K₆BeSnF₁₂ [#141] | ML-r2SCAN + spin-orbit coupling | valence-band spin-splitting energy: 0.0 meV
GaZr2NbO [P4/mmm] | ML-r2SCAN | interband ε_2 at 0.75 eV: 39
CuAlSe₂(101)/Si₂N₂O(110) stack | ML-r2SCAN+rVV10 | interface dipole potential: -0.1 eV
LaYIr2V2O2 [I-4] | ML-r2SCAN | interband ε_2 at 5 eV: 7.6
KLiZn₂As₂ [#164], europium-for-lithium substitution, growth conditions giving the lowest defect formation energy | ML-r2SCAN+rVV10 with HSE06 band edges (remark: further charges may be stable) | charge-state +1 formation energy (E_F at the VB maximum): 0.8 eV
Sc₃Cu₈Ge₈BiPd₂ [#1] | ML-r2SCAN | D(E_F): 0.35 per eV per atom
Fe₆Pt₂C [#164] | ML-r2SCAN | imaginary part of the dielectric function at 633 nm: 21
Ca₃MgSe₄ [#65] | ML-r2SCAN | Poisson's ratio: 0.23
SnInCu₄Se₈ [#216] | ML-r2SCAN | Pugh's ratio B/G: 3.7
Ta₁₂MoV₃ [#47] | ML-r2SCAN | real part of the dielectric function at 633 nm: -2
Sr₂Ca₂MgNb₃O₁₂ [#139] | ML-r2SCAN | reflectance (λ = 550 nm): 10 %
Os(0001)/Zr-terminated SrZrO₃(101) (orthorhombic perovskite type) interface | ML-r2SCAN+rVV10 (remark: this method failed a lab check) | θ_c: 123 deg